Machine-learning estimates, not calculations

VN(100) on a ZnAl₂Te₄(100) substrate / ML-estimated r2SCAN+rVV10 (remark: this method failed a lab check: work of separation) / work of separation 0.38 J/m²
Ta₂Si(101) on a TaC(100) substrate / ML-estimated r2SCAN+rVV10 / work of separation 3.4 J/m²
HfSi₂(021) on a BaAg₂(011) substrate / ML-estimated r2SCAN+rVV10 / work of separation 1.5 J/m²
BaAgSb(101̄0) on a rhombohedral LaAlO₃(101̄1) substrate / ML-estimated r2SCAN+rVV10 / work of separation 0.74 J/m²